Estimated by a model fitted to DFT

At the ML-estimated HSE06 level, migration of the Ni_C–v_C pair in cubic C (Fd-3m, no. 227) (diamond-cubic, -2 charge state) shows a migration barrier of 7.05 eV.
At the estimated HSE06 level, N migration by the vacancy mechanism in AlAs (F-43m) (zinc-blende, on As's site, paired with a vacancy of As, charge +3) shows a migration barrier of 2.37 eV.
At the ML-r2SCAN level, tantalum interstitial migration in cubic ZnSe (F-43m, no. 216) (zinc-blende, +4 charge state) shows a migration barrier of 1.58 eV.
At the ML-predicted r2SCAN level, vanadium interstitial migration in cubic Sc2O3 (Ia-3, no. 206) (bixbyite, +3 charge state) shows a migration barrier of 1.91 eV.
At the ML-r2SCAN level, Ta migration by the vacancy mechanism in CaF2 (Fm-3m) (fluorite-type, on Ca's site, paired with a vacancy of Ca, charge +1) shows a migration barrier of 3.04 eV.
According to ML-predicted HSE06, migration of the N_C–v_C pair in hexagonal SiC (P63mc, no. 186) (4H, neutral) has a migration barrier of 3.69 eV.
At the ML-HSE06 level, migration of the P_Ge–v_Ge pair in cubic Ge (Fd-3m, no. 227) (diamond-cubic, +1 charge state) shows a migration barrier of 1.68 eV.
According to surrogate r2SCAN, Sr migration by the vacancy mechanism in Al2O3 (R-3c) (corundum, on Al's site, paired with a vacancy of Al, charge -4) has a migration barrier of 2.6 eV.
According to ML-estimated r2SCAN, bromine interstitial migration in cubic GaP (F-43m, no. 216) (zinc-blende, -1 charge state) has a migration barrier of 0.92 eV.
According to ML-predicted r2SCAN, Hf migration by the interstitial mechanism in Y2O3 (Ia-3) (bixbyite, charge +2) has a migration barrier of 2.11 eV.
At the ML-estimated r2SCAN level, P migration by the vacancy mechanism in AlN (P63mc) (wurtzite, on N's site, paired with a vacancy of N, charge +3) shows a migration barrier of 3.16 eV.
At the ML-estimated r2SCAN level, antimony interstitial migration in hexagonal Si3N4 (P63/m, no. 176) (β-phase, +1 charge state) shows a migration barrier of 0.09 eV.